Surrogate-model predictions

| crystal | space group | case | theory | remark | result |
|---|---|---|---|---|---|
| monoclinic HfO2 | - | nearest-neighbor pair of an extra, interstitial O atom and a Li interstitial | estimated HSE06 | shallow levels aren't counted | transition level above valence band (+1/-1) 2.12 eV |
| wurtzite AlN | - | complex of an Ag_Al substitution and substitutional manganese on the aluminum sublattice | ML-predicted HSE06 | shallow levels aren't counted | ε(-2/-3) − E_V 3.59 eV |
| SiC | F-43m | -1 state of substitutional H on the Si sublattice diffusing with a Si vacancy, 3C | estimated r2SCAN | - | diffusion barrier 4.24 eV |
| monoclinic ZrO2 | - | Hf-on-Zr substitution next to substitutional Ca on the Zr site | estimated HSE06 | - | fixed-charge binding energy for Ca_Zr(0) + Hf_Zr(0) → Ca_Zr–Hf_Zr(0) 0.02 eV |
| β-Ga2O3 | - | Mo on Ga's site next to interstitial N | ML-HSE06 | - | binding energy, neutral complex from neutral partners 1.42 eV |
| diamond cubic Si | Fd-3m | In-on-Si substitution in the first coordination shell of one Ag atom in place of a host Si atom | ML-predicted HSE06 | shallow levels aren't counted | position of the +1/0 level above the VBM 0.17 eV |